# ML estimates for known or invented materials (not first-principles results)

tetragonal Rh<sub>10</sub>Pd<sub>5</sub>Ga<sub>15</sub>Sc<sub>9</sub>Mg<sub>6</sub> (#99) | ML-r²SCAN | ρλ product along the least favorable axis 39 ×10⁻¹⁶ Ω m²
monoclinic lanthanum scandium vanadium carbide (La<sub>6</sub>Sc<sub>6</sub>V<sub>8</sub>C<sub>19</sub>) (#10) | ML-r²SCAN | ρλ product along the least favorable axis 73 ×10⁻¹⁶ Ω m²
Ti2Al3Ge (Pmm2) | ML-r²SCAN | ρλ product along the least favorable axis 31 ×10⁻¹⁶ Ω m²
tetragonal HfWAl<sub>6</sub> intermetallic (#123) | ML-r²SCAN | ρλ product along the least favorable axis 32 ×10⁻¹⁶ Ω m²
orthorhombic Ca<sub>2</sub>ZnCu intermetallic (#63) | ML-r²SCAN | ρλ product along the least favorable axis 22 ×10⁻¹⁶ Ω m²
orthorhombic MgSiPt (#62) | ML-r²SCAN | ρλ product along the least favorable axis 20 ×10⁻¹⁶ Ω m²
monoclinic Ca<sub>4</sub>In<sub>3</sub>Ga<sub>2</sub>Pt<sub>3</sub> intermetallic (#8) | ML-r²SCAN | ρλ product along the least favorable axis 37 ×10⁻¹⁶ Ω m²
tetragonal Ba<sub>2</sub>La<sub>2</sub>Ga intermetallic (#123) | ML-r²SCAN | ρλ product along the least favorable axis 104 ×10⁻¹⁶ Ω m²
tetragonal strontium lanthanum platinum boride (SrLa<sub>2</sub>Pt<sub>7</sub>B<sub>2</sub>) (#115) | ML-r²SCAN | ρλ product along the least favorable axis 39 ×10⁻¹⁶ Ω m²
monoclinic palladium iridium antimonide (Pd<sub>8</sub>IrSb<sub>2</sub>) (#12) | ML-r²SCAN | ρλ product along the least favorable axis 21 ×10⁻¹⁶ Ω m²
Pt3Pd (P2221) | ML-r²SCAN | ρλ product along the least favorable axis 7 ×10⁻¹⁶ Ω m²
monoclinic Ba<sub>2</sub>MnBi<sub>6</sub> intermetallic (#12) | ML-r2SCAN+rVV10 | ρλ product along the least favorable axis 49 ×10⁻¹⁶ Ω m²
monoclinic La<sub>2</sub>Mg<sub>6</sub>In intermetallic (#12) | ML-r²SCAN | ρλ product along the least favorable axis 30 ×10⁻¹⁶ Ω m²
monoclinic Au<sub>8</sub>Al<sub>2</sub>Sn intermetallic (#12) | ML-r²SCAN | ρλ product along the least favorable axis 17 ×10⁻¹⁶ Ω m²
LaPt2AlSi (P4/nmm) | ML-r²SCAN | ρλ product along the least favorable axis 31 ×10⁻¹⁶ Ω m²
rhombohedral Pd<sub>4</sub>RuPt<sub>4</sub>Rh<sub>2</sub> intermetallic (#166) | ML-r²SCAN | ρλ product along the least favorable axis 10 ×10⁻¹⁶ Ω m²
Ni6Cu5P (Immm) | ML-r²SCAN | ρλ product along the least favorable axis 15 ×10⁻¹⁶ Ω m²
Sc2Nb2AgAs2Se10 (P21/c) | ML-r2SCAN+rVV10 | ρλ product along the least favorable axis 374 ×10⁻¹⁶ Ω m²
monoclinic Ir<sub>2</sub>Pu<sub>6</sub>Se<sub>3</sub>S (#12) | ML-r2SCAN+rVV10 | ρλ product along the least favorable axis 133 ×10⁻¹⁶ Ω m²
trigonal aluminum titanium selenide (AlTi<sub>3</sub>Se<sub>6</sub>) (#164) | ML-r2SCAN+rVV10 | ρλ product along the least favorable axis 250 ×10⁻¹⁶ Ω m²
tetragonal RhPdIn<sub>4</sub>CrAl (#107) | ML-r²SCAN | ρλ product along the least favorable axis 30 ×10⁻¹⁶ Ω m²
hexagonal GdNiIn intermetallic (#189) | ML-r²SCAN | ρλ product along the least favorable axis 23 ×10⁻¹⁶ Ω m²
Nb2VFeS8 (Immm) | ML-r2SCAN+rVV10 | ρλ product along the least favorable axis 274 ×10⁻¹⁶ Ω m²
monoclinic Pd<sub>3</sub>Y<sub>5</sub> intermetallic (#12) | ML-r²SCAN | ρλ product along the least favorable axis 34 ×10⁻¹⁶ Ω m²